Task: estimate the ML-r2SCAN+U+rVV10 result for yttrium bromide [R$\bar{3}$, #148] (temperature: 300 K).
Answer: frequency below which heat is carried (90%) 89 cm-1